Surrogate-model predictions

- tetragonal molybdenum dioxide (101)/rhombohedral Bi4Se3 (0001): estimated r2SCAN+rVV10 interfacial work of separation 0.7 J m⁻²
- cubic sodium (110)/tetragonal BaNb4O6 (001): estimated r2SCAN+rVV10 interfacial work of separation 1.2 J m⁻²
- hexagonal scandium oxysulfide (0001)/cubic lead sulfide (110): estimated r2SCAN+rVV10 interfacial work of separation 0.5 J m⁻²
- rhombohedral KNdTe2 (10-14)/orthorhombic SrCaSi (100): estimated r2SCAN+rVV10 interfacial work of separation 0.7 J m⁻²
- I-42d CuAlS2(110) on Pbcn MgTe2O5(001): estimated r2SCAN+rVV10 interfacial work of separation 0.9 J m⁻²
- cubic LiTl (100)/orthorhombic palladium monogermanide (111): estimated r2SCAN+rVV10 interfacial work of separation 2 J m⁻²
- Im-3m V(110) on Fm-3m MgO(100): estimated r2SCAN+rVV10 (remark: this method failed a lab check: work of separation) interfacial work of separation 1.2 J m⁻²
- aluminum (111)/α-cristobalite-type silica (101): estimated r2SCAN+rVV10 (remark: this method failed a lab check: a work of adhesion's change between two substrates) interfacial work of separation 0.3 J m⁻²